Mg2SnTe4 (I-42m); ML-r²SCAN+rVV10; second-order elastic constant C13: 20 GPa
C10H14Cl2MgN2O2 (No. 2); ML-r²SCAN+rVV10; second-order elastic constant C13: 10 GPa
TiRhGe (Pnma); ML-r²SCAN; second-order elastic constant C13: 127 GPa
GaWTe4 (No. 8); ML-r²SCAN; second-order elastic constant C13: 14 GPa
YRhZn (No. 2); ML-r²SCAN; second-order elastic constant C13: 79 GPa
Sc8AsGe3Te4 (No. 166); ML-r²SCAN; second-order elastic constant C13: 47 GPa
MoCoB (No. 129); ML-r²SCAN+rVV10; second-order elastic constant C13: 194 GPa
Mn6CoNi2Ge3 (No. 123); ML-r²SCAN; second-order elastic constant C13: 98 GPa
Hf4Be2As2SO18 (Cc); ML-r²SCAN; second-order elastic constant C13: 89 GPa
Gd3Sc2Ag3 (No. 71); ML-r²SCAN; second-order elastic constant C13: 51 GPa
MgSc3O6 (R3); ML-r²SCAN+U; second-order elastic constant C13: 110 GPa
Hf2GaSnGe (No. 59); ML-r²SCAN; second-order elastic constant C13: 76 GPa
ThOsSb3 (No. 57); ML-r²SCAN; second-order elastic constant C13: 71 GPa
CaMn3CoO5 (I-4); ML-r²SCAN+U; second-order elastic constant C13: 97 GPa
La3SnAs (No. 62); ML-r²SCAN+rVV10; second-order elastic constant C13: 36 GPa
Ni2CoV3(PO4)6 (No. 9); ML-r²SCAN+U; second-order elastic constant C13: 107 GPa